compound & theory & areal energy density of the interface [J/m²] \\
\hline
TiAl–6H-SiC(000-1) interface & ML-r2SCAN & 0.66 \\
VRh3–CdS(0001) interface & ML-r2SCAN & 0.76 \\
Ti3Pt–InAs(110) interface & ML-r2SCAN & 0.10 \\
Nb3Pt on BAs(110) & ML-r2SCAN & 1.08 \\
RhGa–Si(110) interface & ML-r2SCAN & 0.25 \\
TaNi2 on SiGe(110) & ML-r2SCAN & 0.44 \\
ZrGe2–InP(110) interface & ML-r2SCAN & 0.33 \\
PdCoO2 on GaP(001) & ML-r2SCAN & -1.68 \\
HfCo2 on ZnO(0001) & ML-r2SCAN & -2.68 \\
ZrRu–InAs(001) interface & ML-r2SCAN & 0.43 \\
α-FeSi2–AlN(0001) interface & ML-r2SCAN & 1.77 \\
Hf2Pd–CdSe(0001) interface & ML-r2SCAN & -0.18 \\
ZrGa2–In2AsP(001) interface & ML-r2SCAN & 0.41 \\
VP–4H-SiC(0001) interface & ML-r2SCAN & 1.66 \\
PdSn3–Si(110) interface, with segregated F & ML-r2SCAN & -0.31 \\
Nb3Ga on GaN(0001) & ML-r2SCAN & 0.64 \\
VIr3 on CdSe(0001) & ML-r2SCAN & 1.49 \\
La3Sn7–CdS(0001) interface & ML-r2SCAN & -1.02 \\
ZrGe2–SiGe(001) interface & ML-r2SCAN & 0.96 \\
TiFe2–Si(111) interface & ML-r2SCAN & 1.45 \\
V3Pt–CdS(000-1) interface & ML-r2SCAN & 0.54 \\
ZrGe2–diamond(001) interface & ML-r2SCAN & 3.31 \\
TiFe on Si(001), with segregated As & ML-r2SCAN & 0.64 \\
Ag3Sn on GaAs(001) & ML-r2SCAN & 0.70 \\
ZrGa2–β-Ga2O3(100) interface & ML-r2SCAN & -0.43 \\
Ag–ZnTe(110) interface & ML-r2SCAN & 0.71 \\
YAg–GaSb(110) interface & ML-r2SCAN & -0.99 \\
ScNi2–GaSb(110) interface & ML-r2SCAN & 0.30 \\
K–CdZnTe2(110) interface & ML-r2SCAN & -1.98 \\
RhGe on AlGaN2(0001) & ML-r2SCAN & 1.73 \\
Na on H-terminated diamond(110) & ML-r2SCAN & -0.65 \\
MgPd–InGaP2(001) interface & ML-r2SCAN & 0.52 \\